Approximate values from a learned model for real and hypothetical materials (not first-principles results):

With ML-r²SCAN, we obtain for PdCu2Ga (space group C2/m) an imaginary part of the interband dielectric function at 5 eV of 6.86. With ML-r²SCAN, we obtain for Nb2PtZn (space group P4/mmm, No. 123) an imaginary part of the interband dielectric function at 5 eV of 10.2. With ML-r²SCAN, we obtain for Ta10Al3Cu3Si19 (space group P3m1) an imaginary part of the interband dielectric function at 5 eV of 16.6. Calculations on Y2Pt3Si (space group P63/mmc) with ML-r²SCAN yield an imaginary part of the interband dielectric function at 5 eV of 7.90. Calculations on CaRh2Al4Si (space group P4/nmm, No. 129) with ML-r²SCAN yield an imaginary part of the interband dielectric function at 5 eV of 7.26. Calculations on ordered MgIr2Al0.5Ga1.5 (space group P-4m2, No. 115) with ML-r²SCAN yield an imaginary part of the interband dielectric function at 5 eV of 6.41. With ML-r²SCAN, we obtain for AgSi14Ca (space group P4/mmm, No. 123) an imaginary part of the interband dielectric function at 5 eV of 13.8. Calculations on Ba8Al4Cr12GaSi12Ir3 (space group Cmmm, No. 65) with ML-r²SCAN yield an imaginary part of the interband dielectric function at 5 eV of 7.59. Calculations on O2Pd4GaAs3 (space group P-4m2, No. 115) with ML-r²SCAN yield an imaginary part of the interband dielectric function at 5 eV of 6.18. Calculations on CaPdGe2 (space group Cmcm, No. 63) with ML-r²SCAN yield an imaginary part of the interband dielectric function at 5 eV of 6.91. Calculations on La4Hf5Co12As6Au3 (space group I4_1/amd, No. 141) with ML-r²SCAN yield an imaginary part of the interband dielectric function at 5 eV of 9.3. With ML-r2SCAN+rVV10, we obtain for Nd6Pt5Te (space group C2/m, No. 12) an imaginary part of the interband dielectric function at 5 eV of 9.8. With ML-r²SCAN, we obtain for Mg7Ga4V (space group P-3m1, No. 164) an imaginary part of the interband dielectric function at 5 eV of 3.01. Calculations on Sb3Rh2In2 (space group C2/m, No. 12) with ML-r²SCAN yield an imaginary part of the interband dielectric function at 5 eV of 9.1. Calculations on Mg8Pa2Al4CuPt2 (space group Pm) with ML-r²SCAN yield an imaginary part of the interband dielectric function at 5 eV of 6.24. With ML-r2SCAN+rVV10, we obtain for SrBi5 (space group Immm) an imaginary part of the interband dielectric function at 5 eV of 4.39. With ML-r²SCAN, we obtain for W2Tc5Ge2 (space group I4/mmm, No. 139) an imaginary part of the interband dielectric function at 5 eV of 15.1. Calculations on PtIr2Zn (space group P4/mmm, No. 123) with ML-r²SCAN yield an imaginary part of the interband dielectric function at 5 eV of 6.28. With ML-r2SCAN+rVV10, we obtain for Y3Te2B (space group P-3m1, No. 164) an imaginary part of the interband dielectric function at 5 eV of 9.0. With ML-r²SCAN, we obtain for SrPdCuSn (space group R3m, No. 160) an imaginary part of the interband dielectric function at 5 eV of 5.22. Calculations on HoZr7Ga3Ir21 (space group Pm-3m, No. 221) with ML-r²SCAN yield an imaginary part of the interband dielectric function at 5 eV of 13.7. With ML-r²SCAN, we obtain for LaGa2 (space group P6/mmm, No. 191) an imaginary part of the interband dielectric function at 5 eV of 9.9. With ML-r²SCAN, we obtain for CaLa2PdPt2Sb3 (space group Amm2, No. 38) an imaginary part of the interband dielectric function at 5 eV of 8.34. With ML-r2SCAN+rVV10, we obtain for Ba3Te2Bi3 (space group C2/m, No. 12) an imaginary part of the interband dielectric function at 5 eV of 7.23. With ML-r²SCAN, we obtain for Sr2PdAuZn4 (space group Fmm2, No. 42) an imaginary part of the interband dielectric function at 5 eV of 3.71. With ML-r²SCAN, we obtain for LuNiAg (space group Cmcm, No. 63) an imaginary part of the interband dielectric function at 5 eV of 5.25. With ML-r2SCAN+rVV10, we obtain for La6Mg2OC (space group Fm-3m, No. 225) an imaginary part of the interband dielectric function at 5 eV of 4.51. With ML-r²SCAN, we obtain for ordered Ba0.25Ca0.75Fe2 (space group R3m, No. 160) an imaginary part of the interband dielectric function at 5 eV of 4.66. With ML-r2SCAN+rVV10, we obtain for La5SbTe5 (space group C2/m, No. 12) an imaginary part of the interband dielectric function at 5 eV of 8.8. Calculations on SrPt2Ge2 (space group P4/nmm, No. 129) with ML-r²SCAN yield an imaginary part of the interband dielectric function at 5 eV of 6.57. Calculations on BaMg6Zn15 (space group Fm-3m, No. 225) with ML-r²SCAN yield an imaginary part of the interband dielectric function at 5 eV of 2.30. With ML-r²SCAN, we obtain for AuSe4 (space group Ccce, No. 68) an imaginary part of the interband dielectric function at 5 eV of 5.28.